These calculated values have been blurred a little, so none is exact.

Question: For sample 9 of the Si0.5Ge0.5/amorphous Ti0.50(Si,Ge)0.50 junction with Si replaced by Sb at site 1 of plane 1 (neighbour shell of 1 Ti, 2 Ge and 2 Si), what is the change in n-type Schottky barrier height in approximate r²SCAN (Ansatz, on VASP's structure)? Answer: about -0.1 eV.
System: N migration by the interstitial mechanism in HfSiO4 (I41/amd, zircon-type, charge -3); functional: approximate r²SCAN; 3D migration energy E_m (upper bound): 1.86 eV.
Modelling Ga on Al's site next to a vacancy of Al in alpha-Al2O3 (R-3c) (remark: Ga_Al–v_Al can rearrange into a lower defect) with approximate HSE, one finds that the ε(0/-1) − E_v is about 1.21 eV.
The table lists the approximate r²SCAN with HSE06 band edges Schottky barrier to the conduction band for TiSi2 on Si(111), with segregated Y (remark: this method failed its lab check) as 0.33 eV.
Checked the approximate r²SCAN grain-boundary segregation free energy ΔG_seg for N in Rh at 650 K and got -1.0 eV.
For the energy of segregation per defect of a Σ3(112) grain boundary in Rh with S in hole 1 and Cl in hole 3, approximate r²SCAN (Ansatz, on a learned potential's structure, coarse mesh) yields about -1.3 eV.
[approximate r²SCAN+rVV10 with HSE06 band edges] The Schottky barrier to the valence band for Fm-3m Pd(111) on Fd-3m Lu2Sn2O7(110) (remark: this method failed a lab check: a barrier's change between two metals on one substrate) is 2.73 eV.
Approximate r²SCAN | substitutional P on Ge or Si sites at the Ge/Si(001) interface (impurity sheet density 1.69×10¹⁴ cm⁻²) | E(Si site, 3rd atomic layer of Si) − E(main interface site) | 0.0 eV
The entry for cubic TaIr3 (100) on a cubic FeSi (100) substrate (remark: this method failed a lab check: a barrier's change between two metals on one substrate) records the approximate r²SCAN+rVV10 with HSE06 band edges Schottky barrier to the valence band as -0.14 eV.
Going by approximate r²SCAN+rVV10 with HSE06 band edges, the VBO (antimonene − BiOCl) for a vertical BiOCl/antimonene heterostructure of monolayers (remark: this method failed a lab check: barrier for holes) should be 3.5 eV.
The approximate HSE value of the binding energy E_b (positive if bound) for Fermi level at the valence band maximum for the complex formed by a Mn atom occupying a Ga lattice site and a C atom occupying a N lattice site in α-GaN (remark: the host may rearrange around C_N(+3)) is about 0.92 eV.
With the approximate r²SCAN functional, the metastable ε(-3/-4) − E_v for the complex formed by a P atom occupying a Si lattice site and a P atom occupying a Si lattice site in ZrSiO4 (I41/amd) (remark: some electrons of P_Si–P_Si(-4) may be the host's own; P_Si–P_Si(-4) may not be converged) works out to 5.01 eV.
